Task: estimate the ML-DFT-r2SCAN result for BaMgTiGa2Au [Cm].
Answer: shear modulus μ 31 GPa

Task: estimate the ML-DFT-r2SCAN result for Cs3Li2As3P6O26 [C2/m].
Answer: shear modulus μ 26 GPa

Q: What does ML-r²SCAN+rVV10 give for K2GaSb2 [Pnma]?
A: The shear modulus μ is 9 GPa.

Q: What does ML-DFT-r2SCAN give for ordered Sr0.5Ca0.5Zn0.5Hg0.5F4 [P-1]?
A: The shear modulus μ is 26 GPa.